Values estimated by a neural network:

[ML-r²SCAN] GaInO₃ [R3̄]: F_vib(50 K) = 65.8 meV per atom
[ML-r²SCAN+U] CrFe₇O₄₈W₁₂ [R3]: F_vib(50 K) = 71.7 meV per atom
[ML-r²SCAN] BiO₂Rb [Cmc2₁]: F_vib(50 K) = 39.7 meV per atom
[ML-r²SCAN] FeIn₂O₈Sr [Cmmm]: F_vib(50 K) = 59.4 meV per atom
[ML-r²SCAN] MoO₆Y₂ [I4₁/acd]: F_vib(50 K) = 67.2 meV per atom
[ML-r²SCAN] F₈HgK₂ [P4/mcc]: F_vib(50 K) = 39.0 meV per atom
[ML-r²SCAN+rVV10] Al₂Te₅ [Cc]: F_vib(50 K) = 25.3 meV per atom
[ML-r²SCAN] B₂Ca₂CuO₆ [C2/m]: F_vib(50 K) = 89.5 meV per atom
[ML-r²SCAN+U] Br₆RbW [C2/c]: F_vib(50 K) = 17.1 meV per atom
[ML-r²SCAN+U] Ca₁₁Fe₂O₁₄ [P3̄m1]: F_vib(50 K) = 56.8 meV per atom
[ML-r²SCAN] Li4SnS4 [P-421c]: F_vib(50 K) = 45.6 meV per atom
[ML-r²SCAN+rVV10] Ba₂BiMnTi₅ [Cmc2₁]: F_vib(50 K) = 25.1 meV per atom
[ML-r²SCAN] LaY3O6 [C2]: F_vib(50 K) = 56.1 meV per atom
[ML-r²SCAN+U] CoNbO₈Ra₄ [Cmmm]: F_vib(50 K) = 46.5 meV per atom
[ML-r²SCAN+rVV10] Br₁₀Na₄ORu₂ [I4/mmm]: F_vib(50 K) = 27.1 meV per atom
[ML-r²SCAN] IrO₇V₂ [P1̄]: F_vib(50 K) = 76.3 meV per atom